ML-HSE06+SOC gives the junction between GaAs1−xSbx (x = 0.5) and InxAl1−xP (x = 0.0625) on GaAs(110) (remark: this method failed a lab check) a valence band lineup (GaAs0.5Sb0.5 measured from In0.0625Al0.9375P) of 1.58 eV.
ML-HSE06+SOC predicts that the junction between CdxMg1−xS (x = 0.25) and GaAs on AlAs0.9375Sb0.0625(001) (remark: this method failed a lab check) has a valence band lineup (Cd0.25Mg0.75S measured from GaAs) of -2.17 eV.
ML-HSE06+SOC gives In0.4375Ga0.5625As0.9375Sb0.0625/Zn0.3125Cd0.6875Se on CdS0.625Se0.375(001) (remark: this method failed a lab check) a valence band lineup (In0.4375Ga0.5625As0.9375Sb0.0625 measured from Zn0.3125Cd0.6875Se) of 0.93 eV.
ML-HSE06+SOC predicts that the junction between HgxZn1−xS (x = 0.5) and GaP on GaP(110) (remark: this method failed a lab check) has a valence band lineup (Hg0.5Zn0.5S measured from GaP) of -0.34 eV.
ML-HSE06+SOC predicts that the junction between InxGa1−xAs (x = 0.0625) and GaAs on GaAs(001) (remark: this method failed a lab check) has a valence band lineup (In0.0625Ga0.9375As measured from GaAs) of 0.03 eV.
ML-HSE06+SOC predicts that the junction between AlAs1−xPx (x = 0.125) and AlAs1−xPx (x = 0.25) on InP(001) (remark: this method failed a lab check) has a valence band lineup (AlAs0.875P0.125 measured from AlAs0.75P0.25) of 0.03 eV.
ML-HSE06+SOC gives the junction between GaAs1−xPx (x = 0.5625) and Al0.375Ga0.625As0.9375P0.0625 on Ge(001) (remark: this method failed a lab check) a valence band lineup (GaAs0.4375P0.5625 measured from Al0.375Ga0.625As0.9375P0.0625) of 0.08 eV.
ML-HSE06+SOC gives the junction between Si1−xGex (x = 0.15625) and Zn on GaAs(110) (remark: this method failed a lab check) a valence band lineup (Si0.84375Ge0.15625 measured from Zn) of 0.29 eV.
ML-HSE06+SOC predicts that the junction between InAs and In0.6875Ga0.3125As0.75Sb0.25 on In0.75Al0.25As(001) (remark: this method failed a lab check) has a valence band lineup (InAs measured from In0.6875Ga0.3125As0.75Sb0.25) of -0.23 eV.
ML-HSE06+SOC predicts that the junction between In0.25Al0.25Ga0.5As0.25Sb0.75 and CdxMg1−xS (x = 0.1875) on In0.625Ga0.375P(001) (remark: this method failed a lab check) has a valence band lineup (In0.25Al0.25Ga0.5As0.25Sb0.75 measured from Cd0.1875Mg0.8125S) of 2.54 eV.
ML-HSE06+SOC predicts that In0.5Ga0.5As0.4375P0.5625/In0.8125Al0.1875P on GaAs0.375P0.625(001) (remark: this method failed a lab check) has a valence band lineup (In0.5Ga0.5As0.4375P0.5625 measured from In0.8125Al0.1875P) of 0.32 eV.
ML-HSE06+SOC predicts that the junction between MgS1−xSex (x = 0.5625) and InxGa1−xAs (x = 0.3125) on Hg0.3125Zn0.6875Se(110) (remark: this method failed a lab check) has a valence band lineup (MgS0.4375Se0.5625 measured from In0.3125Ga0.6875As) of -2.07 eV.
ML-HSE06+SOC predicts that the junction between Sn and Si1−xGex (x = 0.3125) on Si(001) (remark: this method failed a lab check) has a valence band lineup (Sn measured from Si0.6875Ge0.3125) of 0.83 eV.
ML-HSE06+SOC gives the junction between InxGa1−xAs (x = 0.125) and InxGa1−xP (x = 0.375) on In0.375Al0.625As(001) (remark: this method failed a lab check) a valence band lineup (In0.125Ga0.875As measured from In0.375Ga0.625P) of 0.33 eV.
ML-HSE06+SOC gives the junction between Si1−xGex (x = 0.25) and Si1−xGex (x = 0.84375) on Si(001) (remark: this method failed a lab check) a valence band lineup (Si0.75Ge0.25 measured from Si0.15625Ge0.84375) of -0.63 eV.
ML-HSE06+SOC predicts that Al0.3125Ga0.6875As0.75Sb0.25/In0.25Al0.5625Ga0.1875As on GaAs(110) (remark: this method failed a lab check) has a valence band lineup (Al0.3125Ga0.6875As0.75Sb0.25 measured from In0.25Al0.5625Ga0.1875As) of 0.45 eV.
ML-HSE06+SOC gives the junction between InxGa1−xAs (x = 0.25) and In0.1875Al0.5625Ga0.25As on In0.125Ga0.875As(001) (remark: this method failed a lab check) a valence band lineup (In0.25Ga0.75As measured from In0.1875Al0.5625Ga0.25As) of 0.34 eV.
ML-HSE06+SOC gives the junction between Hg0.5Mg0.5S0.8125Se0.1875 and HgxZn1−xS (x = 0.125) on GaAs(001) (remark: this method failed a lab check) a valence band lineup (Hg0.5Mg0.5S0.8125Se0.1875 measured from Hg0.125Zn0.875S) of -0.05 eV.
ML-HSE06+SOC predicts that the junction between InxGa1−xAs (x = 0.6875) and AlAs1−xPx (x = 0.125) on InP(001) (remark: this method failed a lab check) has a valence band lineup (In0.6875Ga0.3125As measured from AlAs0.875P0.125) of 0.46 eV.
ML-HSE06+SOC predicts that the junction between GaN and Mg0.3125Cd0.25Zn0.4375O on In0.125Ga0.875N(0001) (remark: this method failed a lab check) has a valence band lineup (GaN measured from Mg0.3125Cd0.25Zn0.4375O) of 0.18 eV.
ML-HSE06+SOC gives the junction between CdSe1−xTex (x = 0.6875) and InSb on Zn0.375Cd0.625Te(001) (remark: this method failed a lab check) a valence band lineup (CdSe0.3125Te0.6875 measured from InSb) of -0.92 eV.
ML-HSE06+SOC predicts that the junction between InxAl1−xAs (x = 0.9375) and In0.125Al0.875As0.25Sb0.75 on GaP(110) (remark: this method failed a lab check) has a valence band lineup (In0.9375Al0.0625As measured from In0.125Al0.875As0.25Sb0.75) of -0.29 eV.
ML-HSE06+SOC predicts that the junction between InxAl1−xAs (x = 0.375) and ZnS1−xTex (x = 0.6875) on InP(001) (remark: this method failed a lab check) has a valence band lineup (In0.375Al0.625As measured from ZnS0.3125Te0.6875) of -0.04 eV.
ML-HSE06+SOC gives the junction between AlP1−xSbx (x = 0.8125) and Hg0.25Cd0.75S0.4375Se0.5625 on InP(001) (remark: this method failed a lab check) a valence band lineup (AlP0.1875Sb0.8125 measured from Hg0.25Cd0.75S0.4375Se0.5625) of 1.09 eV.